Surrogate-model predictions for possibly hypothetical materials (not simulated directly)

Crystal & Space group & System & Method & Remark & Result \\
\hline
Ba0.5Pb0.5HfO3/PbSnO3 heterojunction, (001) orientation, at the in-plane lattice constant of LaAl0.25Sc0.75O3 & - & - & an ML model of a dielectric-dependent hybrid+SOC & this method failed a lab check & hole barrier from the first layer into the second 0.07 eV \\
Li3Mg3AlP4 & F-43m & (100) facet & ML-r²SCAN+rVV10 & - & surface energy 1.00 J/m2 \\
RbLiMgI4 & P2_1/m & - & ML-r²SCAN+rVV10 & - & hole mass 1.28 m_e \\
amorphous Si40Ta38La16Y6 oxide & - & - & ML-r²SCAN & a learned potential made the glass & formation energy -3.12 eV/atom \\
PbSn3O8 & Immm & - & ML-r²SCAN & - & electronic permittivity by r2SCAN 4.64 \\
Zn3TeO6 & P21/c & Li on Zn's site & ML-HSE06 & further charges may be stable & transition level above valence band (0/-1) 0.51 eV \\
Mn6Ni10P5S16 & C2/m & - & ML-HSE06 & - & estimated band gap 0.05 eV \\
elemental magnesium & R-3m & isolated Co impurity & ML-r²SCAN+rVV10 & - & heat of solution from its element 0.91 eV \\
BaFeMoO6 & P312 & (11-22) facet & ML-r²SCAN & - & ionization energy 5.90 eV \\
ScAl3C3(0001) [P6_3/mmc]/AlAs(110) [F-43m] heterojunction & - & - & ML-r²SCAN+rVV10 with HSE06 band edges & - & valence offset (film less substrate) 1.14 eV \\
Y2Ni4AlGe3 & P-4m2 & - & ML-r²SCAN & - & plasma frequency 4.60 eV \\
Sc5Zn4Ga2SiNi8 & C2/m & - & ML-r²SCAN & - & shear modulus 50 GPa \\
TiRuFe & Pnma & (101) facet & ML-r²SCAN & - & work function 3.99 eV \\
Ge(111)–NiP interface & - & - & ML-r²SCAN with HSE06 band edges & this method failed a lab check & electron barrier 0.61 eV \\
Cd2Ge2As3P & C2 & - & ML-r²SCAN & without LO-TO splitting & top optical phonon 345 cm-1 \\
In0.0625Al0.9375Sb/Al0.1875Ga0.8125As0.4375Sb0.5625 heterojunction, (001) orientation, at the in-plane lattice constant of InP & - & - & ML-HSE06+SOC & this method failed a lab check & hole barrier from the first layer into the second 0.11 eV \\